Machine-learning estimates, not calculations

Compound	Method	Work of separation [J/m²]
Pm-3n V3Sb(110) on P-62m TaN(10-10)	estimated r²SCAN+rVV10	5.61
La (0001) [P6_3/mmc] deposited on Mo (111) [Im-3m]	estimated r²SCAN+rVV10	3.15
Cmce Bi2TeO6(110) on P312 SrGeTeO6(11-20)	estimated r²SCAN+rVV10	1.62